Values estimated by a neural network for real and hypothetical materials

Fe2Al6Au (space group C2/m)
functional: ML-r2SCAN
mass per unit volume: 6.0 g/cc

monoclinic Sc-Mg-V compound Sc5Mg4V2 (space group C2/m, no. 12)
functional: ML-r2SCAN
mass per unit volume: 2.9 g/cc

monoclinic calcium thulium chloride Ca2TmCl7 (space group P2_1/c, no. 14)
functional: ML-r2SCAN+rVV10
mass per unit volume: 3.3 g/cc

hexagonal C2CuSc4Si (space group P-6m2, no. 187)
functional: ML-r2SCAN
mass per unit volume: 3.8 g/cc

monoclinic calcium yttrium selenide CaY2Se3 (space group C2/m, no. 12)
functional: ML-r2SCAN+rVV10
mass per unit volume: 5.2 g/cc

Y2NiIn (space group P21/m)
functional: ML-r2SCAN
mass per unit volume: 6.1 g/cc

hexagonal scandium cobalt telluride Sc2Co12Te7 (space group P-6, no. 174)
functional: ML-r2SCAN
mass per unit volume: 7.9 g/cc

MgGa3 (space group R-3m)
functional: ML-r2SCAN
mass per unit volume: 5.3 g/cc

monoclinic BiSSe2Tl2 (space group Pc, no. 7)
functional: ML-PBEsol
mass per unit volume: 8.0 g/cc

trigonal Hf-Ni-Ir-Ru compound Hf2NiIr9Ru12 (space group P-3m1, no. 164)
functional: ML-r2SCAN
mass per unit volume: 16 g/cc

orthorhombic CaP2Rh2Y (space group Pnma, no. 62)
functional: ML-r2SCAN
mass per unit volume: 6.1 g/cc

orthorhombic In8O32TaV7 (space group Cmm2, no. 35)
functional: ML-r2SCAN
mass per unit volume: 5.2 g/cc

hexagonal Co-Ni compound Co3Ni (space group P6_3/mmc, no. 194)
functional: ML-PBEsol
mass per unit volume: 9 g/cc

monoclinic AlF4NO (space group Pc, no. 7)
functional: ML-r2SCAN+rVV10
mass per unit volume: 2.8 g/cc

tetragonal Au2HfNb2Ni2Y3 (space group P4mm, no. 99)
functional: ML-r2SCAN
mass per unit volume: 9 g/cc

monoclinic BrCl2HPd (space group P2_1/m, no. 11)
functional: ML-r2SCAN
mass per unit volume: 3.9 g/cc